Task: estimate the ML-r2SCAN+rVV10 result for hexagonal CdS(10-10) covered by tetragonal PrOI(001) (remark: this method failed a lab check).
Answer: ideal work of separation 0.23 J/m2